Formula & Space group & Case & Method & Remark & Result \\
\hline
S₄₀As₃₄Te₂₆ glass & - & - & ML-r²SCAN+rVV10 & a learned potential made the glass & density 4.09 g/cm³ \\
Bi₂SiO₅ & C2/c & - & ML-DFT-r2SCAN & - & electron effective mass 0.90 electron masses \\
Bi₂O₂(SO₄) & C2/c & Hᵢ & an ML model of the study of a defect (r²SCAN, against HSE06's band edges) & further charges may be stable & defect's formation energy in mid-gap, under the growth that favours it 0.71 eV \\
MnPd(001) (P4/mmm)/YInO₃(112̄0) (P6₃cm) stack & - & - & ML-r²SCAN+rVV10 & this method failed a lab check & work of separation 1.87 J/m² \\
Au(AsF6)F & P21/c & - & ML-r²SCAN+rVV10 & - & electron effective mass 6.6 electron masses \\
YIn₃/InAlAs₂(001) interface & - & - & ML-r²SCAN with HSE06 band edges & this method failed a lab check & electron barrier 0.20 eV \\
KNaTl₆Se₄O₁₆ & C2 & at 300 kelvin & ML-DFT-r2SCAN & - & isotopically pure lattice thermal conductivity 0.38 W/(m K) \\
Cr₂In₂C & P3̄m1 & (0001) surface & ML-DFT-r2SCAN & - & work function 4.24 eV \\
NaMgAs(101) (P4/nmm)/ZnGeP₂(110) (I4̄2d) heterostructure & - & - & ML-r²SCAN+rVV10 with HSE06 band edges & - & valence offset (film less substrate) 0.25 eV \\
Al8SbAs7 & F-43m & neutral Sb vacancy, Sb-rich & ML-r²SCAN+rVV10 & - & formation energy 3.70 eV \\
Nb₂Pt₃Ag₃ & Pmmm & - & ML-DFT-r2SCAN & - & shear modulus 63 GPa \\
CuPd3PbF12 & C2221 & - & ML-DFT-r2SCAN & without LO-TO splitting & highest zone-center phonon 567 cm⁻¹ \\
Al₄C₃(0001) (R3̄m)/CsCl(110) (Pm3̄m) heterostructure, fit 3 & - & - & ML-r²SCAN+rVV10 with HSE06 band edges & - & valence offset (film less substrate) 3.14 eV \\
AlBiSb & P213 & (211) surface & ML-RPBE & - & work function 4.21 eV \\
Ac₂S₃ & P3̄m1 & (101̄2) surface & ML-RPBE & - & adsorption energy of N by RPBE 1.68 eV \\
Mn & Fm-3m & dilute As solute & ML-DFT-r2SCAN & - & heat of solution from its element -0.40 eV \\